{"formula": "Ir₂S₃", "sg": "P2₁/c, no. 14", "xc": "ML-r2SCAN+rVV10", "vibrational Helmholtz energy A_vib at 1000 K [meV atom⁻¹]": -273}
{"formula": "CdAlAsS", "sg": "R3m, no. 160", "xc": "ML-r2SCAN+rVV10", "vibrational Helmholtz energy A_vib at 1000 K [meV atom⁻¹]": -361}
{"formula": "Na₄ThMo₄O₁₆", "sg": "P-1, no. 2", "xc": "ML-r²SCAN", "vibrational Helmholtz energy A_vib at 1000 K [meV atom⁻¹]": -254}
{"formula": "AgAuF₄", "sg": "C2/c, no. 15", "xc": "ML-r²SCAN", "vibrational Helmholtz energy A_vib at 1000 K [meV atom⁻¹]": -371}
{"formula": "Zr₂Hg", "sg": "I4/mmm, no. 139", "xc": "ML-r²SCAN", "vibrational Helmholtz energy A_vib at 1000 K [meV atom⁻¹]": -491}
{"formula": "YSeF", "sg": "C222₁, no. 20", "xc": "ML-r2SCAN+rVV10", "vibrational Helmholtz energy A_vib at 1000 K [meV atom⁻¹]": -369}
{"formula": "Y₂Mg₃Ge₂B₂O₉", "sg": "C2/c, no. 15", "xc": "ML-r²SCAN", "vibrational Helmholtz energy A_vib at 1000 K [meV atom⁻¹]": -180}
{"formula": "Li₄VClO₄F₂", "sg": "Cmcm, no. 63", "xc": "ML-r2SCAN+U", "vibrational Helmholtz energy A_vib at 1000 K [meV atom⁻¹]": -218}
{"formula": "AgInSnS₄", "sg": "Imma, no. 74", "xc": "ML-r²SCAN", "vibrational Helmholtz energy A_vib at 1000 K [meV atom⁻¹]": -384}
{"formula": "ScTa₆Fe₆Ge₁₂Se", "sg": "Immm, no. 71", "xc": "ML-r²SCAN", "vibrational Helmholtz energy A_vib at 1000 K [meV atom⁻¹]": -370}
{"formula": "Cs2NaCo(CN)6", "sg": "P21/c", "xc": "ML-r²SCAN", "vibrational Helmholtz energy A_vib at 1000 K [meV atom⁻¹]": -250}
{"formula": "GeAl4O7", "sg": "Pmn21", "xc": "ML-r²SCAN", "vibrational Helmholtz energy A_vib at 1000 K [meV atom⁻¹]": -155}
{"formula": "Ca2ZnTe3", "sg": "Cc", "xc": "ML-r2SCAN+rVV10", "vibrational Helmholtz energy A_vib at 1000 K [meV atom⁻¹]": -499}
{"formula": "K3Ba14AgSn7Po14O15", "sg": "I4/mmm", "xc": "ML-r²SCAN", "vibrational Helmholtz energy A_vib at 1000 K [meV atom⁻¹]": -467}
{"formula": "Pr₂Zn₂O₅", "sg": "Pbam, no. 55", "xc": "ML-r²SCAN", "vibrational Helmholtz energy A_vib at 1000 K [meV atom⁻¹]": -285}
{"formula": "CaAsTe₂S", "sg": "C2/m, no. 12", "xc": "ML-r2SCAN+rVV10", "vibrational Helmholtz energy A_vib at 1000 K [meV atom⁻¹]": -463}
{"formula": "Cd8Se7S", "sg": "F-43m", "xc": "ML-r²SCAN", "vibrational Helmholtz energy A_vib at 1000 K [meV atom⁻¹]": -490}
{"formula": "Ba6Hf5GaSnS19", "sg": "P-31m", "xc": "ML-r2SCAN+rVV10", "vibrational Helmholtz energy A_vib at 1000 K [meV atom⁻¹]": -401}
{"formula": "BaZnMn₂O₆", "sg": "P6₃/mmc, no. 194", "xc": "ML-r2SCAN+U", "vibrational Helmholtz energy A_vib at 1000 K [meV atom⁻¹]": -209}
{"formula": "Sr₂CuTeO₆", "sg": "I4/mmm, no. 139", "xc": "ML-r²SCAN", "vibrational Helmholtz energy A_vib at 1000 K [meV atom⁻¹]": -259}
{"formula": "Mg4Te3S", "sg": "Immm", "xc": "ML-r2SCAN+rVV10", "vibrational Helmholtz energy A_vib at 1000 K [meV atom⁻¹]": -419}
{"formula": "Sr2Pd2As3", "sg": "C2/m", "xc": "ML-r²SCAN", "vibrational Helmholtz energy A_vib at 1000 K [meV atom⁻¹]": -468}
{"formula": "VP₃O₉", "sg": "Cc, no. 9", "xc": "ML-r²SCAN", "vibrational Helmholtz energy A_vib at 1000 K [meV atom⁻¹]": -125}
{"formula": "Sr₄TeS₃", "sg": "P2/c, no. 13", "xc": "ML-r2SCAN+rVV10", "vibrational Helmholtz energy A_vib at 1000 K [meV atom⁻¹]": -431}
{"formula": "Cs₃Ho₂Cl₉", "sg": "R-3c, no. 167", "xc": "ML-r2SCAN+rVV10", "vibrational Helmholtz energy A_vib at 1000 K [meV atom⁻¹]": -500}
{"formula": "CaHfGeO₅", "sg": "C2/c, no. 15", "xc": "ML-r²SCAN", "vibrational Helmholtz energy A_vib at 1000 K [meV atom⁻¹]": -225}
{"formula": "YAlBAuO6", "sg": "P212121", "xc": "ML-r2SCAN+U", "vibrational Helmholtz energy A_vib at 1000 K [meV atom⁻¹]": -156}
{"formula": "Mn₉Cr₄C₆N₆", "sg": "P4, no. 75", "xc": "ML-r²SCAN", "vibrational Helmholtz energy A_vib at 1000 K [meV atom⁻¹]": -189}
{"formula": "V₅AuS", "sg": "F-43m, no. 216", "xc": "ML-r²SCAN", "vibrational Helmholtz energy A_vib at 1000 K [meV atom⁻¹]": -327}
{"formula": "La₂HgSe₄", "sg": "Pm, no. 6", "xc": "ML-r2SCAN+rVV10", "vibrational Helmholtz energy A_vib at 1000 K [meV atom⁻¹]": -505}
{"formula": "Zr₂Ni₂In", "sg": "P4₂/mnm, no. 136", "xc": "ML-r²SCAN", "vibrational Helmholtz energy A_vib at 1000 K [meV atom⁻¹]": -409}
{"formula": "Fe₃B₇O₁₄", "sg": "Cc, no. 9", "xc": "ML-r2SCAN+U", "vibrational Helmholtz energy A_vib at 1000 K [meV atom⁻¹]": -64}